# Properties predicted by machine learning for possibly hypothetical materials (not first-principles results)

With ML-r²SCAN, we obtain for Zr6Sc3Mn6Al3GaN19 (Cm) an estimated min. direct gap of 0.99 eV. With ML-r2SCAN, of the electrons alone, at long wavelengths, we obtain for C3H5N5O6 (P-1) a birefringence of 0.316.